Machine-learning estimates for real and hypothetical materials.

We ran ML-hybrid DFT (HSE06) on Pd8H20N22O6 [P-1, triclinic] and found that its predicted bandgap is 1.51 eV.

We ran ML-r²SCAN+rVV10 on a neutral Li vacancy (V_Li) in AlIn2LiSb2Te2 [P-4m2, tetragonal] (Li-rich) and found that its E_f is 2.04 eV.